Predictions of a model fitted to DFT for materials that may not exist

We ran ML-r2SCAN+rVV10 on tetragonal HfSe2Pd (space group #113) and found that its transverse sound speed is 1.68 km/s.
When monoclinic K5CaCu5O6 (space group #12) is calculated with ML-r2SCAN+U, the transverse sound speed is 2.13 km/s.
When Na2V9P3O22 (space group P2/c) is calculated with ML-r2SCAN+U, the transverse sound speed is 3.66 km/s.
When Y2Al3Fe3B8O24 (space group R32) is calculated with ML-DFT-r2SCAN, the transverse sound speed is 4.56 km/s.
We ran ML-DFT-r2SCAN on tetragonal Ca2PrZn4In10Ni3 (space group #139) and found that its transverse sound speed is 2.22 km/s.
When monoclinic BaNiCuY (space group #8) is calculated with ML-DFT-r2SCAN, the transverse sound speed is 1.58 km/s.
When CdMoTeO6 (space group P-1) is calculated with ML-r2SCAN+U, the transverse sound speed is 2.24 km/s.
When rhombohedral MnAg18Sb3O37F (space group #148) is calculated with ML-DFT-r2SCAN, the transverse sound speed is 2.63 km/s.
We ran ML-r2SCAN+U on orthorhombic RbVOF3 (space group #55) and found that its transverse sound speed is 2.30 km/s.
When triclinic Sr3GaCo10Si3Ge7Rh4 (space group #1) is calculated with ML-DFT-r2SCAN, the transverse sound speed is 3.06 km/s.
We ran ML-DFT-r2SCAN on Zr4As3Te (space group Cmmm) and found that its transverse sound speed is 2.91 km/s.
When Zr8Sc7Si8Ir (space group Cm) is calculated with ML-DFT-r2SCAN, the transverse sound speed is 3.62 km/s.
We ran ML-r2SCAN+U on orthorhombic KTiOF3 (space group #55) and found that its transverse sound speed is 2.76 km/s.
When monoclinic Zr2AgPt4Au (space group #8) is calculated with ML-DFT-r2SCAN, the transverse sound speed is 2.12 km/s.
We ran ML-DFT-r2SCAN on tetragonal WBa4 (space group #87) and found that its transverse sound speed is 1.22 km/s.
We ran ML-DFT-r2SCAN on tetragonal CrNi6Pd (space group #123) and found that its transverse sound speed is 3.12 km/s.
We ran ML-DFT-r2SCAN on polarite (Pd2PbBi) and found that its transverse sound speed is 1.41 km/s.
We ran ML-DFT-r2SCAN on monoclinic Sr2(SO4)F2 (space group #15) and found that its transverse sound speed is 2.55 km/s.
We ran ML-DFT-r2SCAN on rhombohedral SrAl2As2O7 (space group #155) and found that its transverse sound speed is 2.81 km/s.
We ran ML-DFT-r2SCAN on monoclinic ordered Mg0.5Zn1.5ZrPt (space group #11) and found that its transverse sound speed is 2.03 km/s.
We ran ML-DFT-r2SCAN on GdSi2Ga5 (space group Immm) and found that its transverse sound speed is 2.07 km/s.
When monoclinic Dy4Mn4B7O (space group #12) is calculated with ML-DFT-r2SCAN, the transverse sound speed is 3.55 km/s.
We ran ML-DFT-r2SCAN on trigonal calcium plumbate (space group #156) and found that its transverse sound speed is 2.51 km/s.
When rhombohedral TbHfN2 (space group #166) is calculated with ML-DFT-r2SCAN, the transverse sound speed is 3.71 km/s.